{"formula": "R-3m MgCN2(11-20) grown on Fm-3m Rb2Se(111)", "xc": "ML-r2SCAN+rVV10 with HSE06 band edges", "band offset VBM(MgCN2) − VBM(Rb2Se) [eV]": -1.18}
{"formula": "Fm-3m BaO(100) grown on P4_2/mmc PtS(101)", "xc": "ML-r2SCAN+rVV10 with HSE06 band edges", "band offset VBM(BaO) − VBM(PtS) [eV]": -0.77}
{"formula": "Fm-3m Mg2Si(111) grown on Immm Sr2PdO3(001)", "xc": "ML-r2SCAN+rVV10 with HSE06 band edges", "band offset VBM(Mg2Si) − VBM(Sr2PdO3) [eV]": 1.60}
{"formula": "P4/nmm SnO(001) on P42/mnm SnO2(110), fit 3", "xc": "ML-r2SCAN+rVV10 with HSE06 band edges", "band offset VBM(SnO) − VBM(SnO2) [eV]": 3.07}
{"formula": "P4_2/nmc HfO2(101) grown on P-3m1 Pr2O3(0001), coincidence cell 3", "xc": "ML-r2SCAN+rVV10 with HSE06 band edges", "remark": "4f levels left out", "band offset VBM(HfO2) − VBM(Pr2O3) [eV]": -0.46}
{"formula": "Cc Cu2SnS3(010) grown on P4_2/mnm SnO2(101), coincidence cell 2", "xc": "ML-r2SCAN+rVV10 with HSE06 band edges", "band offset VBM(Cu2SnS3) − VBM(SnO2) [eV]": 2.49}
{"formula": "P6_3mc ZnS(10-10) grown on P6_3/mmc MoTe2(0001)", "xc": "ML-r2SCAN+rVV10 with HSE06 band edges", "band offset VBM(ZnS) − VBM(MoTe2) [eV]": -1.26}
{"formula": "R-3m RbErO2(0001) grown on P3_221 SiO2(10-10)", "xc": "ML-r2SCAN+rVV10 with HSE06 band edges", "remark": "4f levels left out", "band offset VBM(RbErO2) − VBM(SiO2) [eV]": 5.11}